A fitted model's guesses for possibly hypothetical materials (not calculations)

cubic KTaO3(110)/orthorhombic ZrGeTe4(010) interface
functional: ML-r2SCAN+rVV10 with HSE06 band edges
valence band discontinuity ΔEv (positive if higher in the film): -2.9 eV

cubic LiBr(100)/orthorhombic Bi2GeO5(100) interface, fit 2
functional: ML-r2SCAN+rVV10 with HSE06 band edges
valence band discontinuity ΔEv (positive if higher in the film): 0.8 eV

cubic HgF2(100)/cubic NaBr(100) interface
functional: ML-r2SCAN+rVV10 with HSE06 band edges
valence band discontinuity ΔEv (positive if higher in the film): -0.9 eV

cubic CdS(100)/cubic Ge(100) interface, fit 3
functional: ML-r2SCAN+rVV10 with HSE06 band edges
valence band discontinuity ΔEv (positive if higher in the film): -1.9 eV

rhombohedral GeSb2Te4(0001)/cubic ZnSe(111)A interface
functional: ML-r2SCAN+rVV10 with HSE06 band edges
valence band discontinuity ΔEv (positive if higher in the film): 0.3 eV

orthorhombic AlInN2(010) [wurtzite (10-10)]/hexagonal MoTe2(0001) interface, fit 2
functional: ML-r2SCAN+rVV10 with HSE06 band edges
valence band discontinuity ΔEv (positive if higher in the film): -0.7 eV

P63/mmc GaSe(0001) on Pn-3m Cu2O(110)
functional: ML-r2SCAN+rVV10 with HSE06 band edges
valence band discontinuity ΔEv (positive if higher in the film): -0.8 eV

Cmc21 Cs2S3(110) on I-42d CdSnAs2(110)
functional: ML-r2SCAN+rVV10 with HSE06 band edges
valence band discontinuity ΔEv (positive if higher in the film): -0.5 eV

orthorhombic Si2N2O(110)/rhombohedral TlBiTe2(10-14) interface
functional: ML-r2SCAN+rVV10 with HSE06 band edges
valence band discontinuity ΔEv (positive if higher in the film): -2.0 eV

Pmc21 AlInN2(010) [wurtzite (10-10)] on Ia-3 Sc2O3(110)
functional: ML-r2SCAN+rVV10 with HSE06 band edges
valence band discontinuity ΔEv (positive if higher in the film): 1.5 eV

cubic PbTe(100)/hexagonal MoTe2(0001) interface
functional: ML-r2SCAN+rVV10 with HSE06 band edges
valence band discontinuity ΔEv (positive if higher in the film): 0.4 eV

TiO2(101) (I41/amd)/trigonal Ba5Nb4O15(0001) interface
functional: ML-r2SCAN+rVV10 with HSE06 band edges
valence band discontinuity ΔEv (positive if higher in the film): -1.5 eV

I-42m NiSi3P4(100) on I-42m Zr3GeO8(001)
functional: ML-r2SCAN+rVV10 with HSE06 band edges
valence band discontinuity ΔEv (positive if higher in the film): 4.1 eV

orthorhombic CaTiO3(010)/tetragonal ZnF2(100) interface
functional: ML-r2SCAN+rVV10 with HSE06 band edges
valence band discontinuity ΔEv (positive if higher in the film): 1.8 eV

monoclinic Al2O3(100)/rhombohedral BaSnF6(01-12) interface, fit 4
functional: ML-r2SCAN+rVV10 with HSE06 band edges
valence band discontinuity ΔEv (positive if higher in the film): 3.3 eV

Fm-3m LiCl(100) on I-42d CuGaS2(101)
functional: ML-r2SCAN+rVV10 with HSE06 band edges
valence band discontinuity ΔEv (positive if higher in the film): -2.8 eV

cubic InAs(110)/monoclinic BiO2(11-1) interface
functional: ML-r2SCAN+rVV10 with HSE06 band edges
valence band discontinuity ΔEv (positive if higher in the film): 1.7 eV

Cmc21 BaZnF4(010) on I4/mmm Bi2O2Se(103)
functional: ML-r2SCAN+rVV10 with HSE06 band edges
valence band discontinuity ΔEv (positive if higher in the film): -3.8 eV

cubic CaTe(100)/orthorhombic AlInN2(100) [wurtzite (11-20)] interface
functional: ML-r2SCAN+rVV10 with HSE06 band edges
valence band discontinuity ΔEv (positive if higher in the film): 1.1 eV

P-3m1 BaMg2P2(0001) on P-3m1 Ba5Nb4O15(0001)
functional: ML-r2SCAN+rVV10 with HSE06 band edges
valence band discontinuity ΔEv (positive if higher in the film): 3.4 eV

orthorhombic SrY2O4(001)/monoclinic LaNbO4(110) interface, fit 3
functional: ML-r2SCAN+rVV10 with HSE06 band edges
valence band discontinuity ΔEv (positive if higher in the film): 0.4 eV

Fdd2 Sr3P4(110) on Cc Ga2Se3(010)
functional: ML-r2SCAN+rVV10 with HSE06 band edges
valence band discontinuity ΔEv (positive if higher in the film): 0.6 eV

P-3m1 SrMg2As2(0001) on Fm-3m PbPo(111)
functional: ML-r2SCAN+rVV10 with HSE06 band edges
valence band discontinuity ΔEv (positive if higher in the film): -0.3 eV

cubic BP(110)/hexagonal MoSe2(0001) interface
functional: ML-r2SCAN+rVV10 with HSE06 band edges
valence band discontinuity ΔEv (positive if higher in the film): -0.6 eV